Rough figures, taken from calculations and perturbed at random.

For the conduction band discontinuity ΔEc (positive if higher in Ge) of the Ge (111)/Y2SiO5 (10-1) heterointerface, approximate r2SCAN+rVV10 with HSE06 band edges yields about -2.27 eV.
Note that the approximate r2SCAN+rVV10 with HSE06 band edges conduction band discontinuity ΔEc (positive if higher in PbBr2) for the PbBr2 (001)/As2Te3 (001) heterointerface is about 1.18 eV.
The conduction band discontinuity ΔEc (positive if higher in BN) for the hexagonal BN (0001)/CrN (100) heterointerface, according to approximate r2SCAN+rVV10 with HSE06 band edges, is about 1.49 eV.
Entry for the GaAs (111)B/Bi2Se3 (0001) heterointerface: approximate r2SCAN+rVV10 with HSE06 band edges conduction band discontinuity ΔEc (positive if higher in GaAs) = 1.9 eV.
According to approximate r2SCAN+rVV10 with HSE06 band edges, the conduction band discontinuity ΔEc (positive if higher in HfZrO4) for the monoclinic HfZrO4 (10-2) [ferroelectric hafnia (210)]/Ta2O5 (100) heterointerface equals about 1.47 eV.
The approximate r2SCAN+rVV10 with HSE06 band edges conduction band discontinuity ΔEc (positive if higher in CuScO2) for the CuScO2 (11-22)/ZnCN2 (110) heterointerface is about -0.08 eV.
Q: What is the approximate r2SCAN+rVV10 with HSE06 band edges conduction band discontinuity ΔEc (positive if higher in PbCl2) for the PbCl2 (100)/BaSe (100) heterointerface? A: about 0.2 eV.
In the approximate r2SCAN+rVV10 with HSE06 band edges description of the InGaSb2 (100) [zincblende (110)]/La2SiO5 (010) heterointerface, the conduction band discontinuity ΔEc (positive if higher in InGaSb2) is about -2.80 eV.
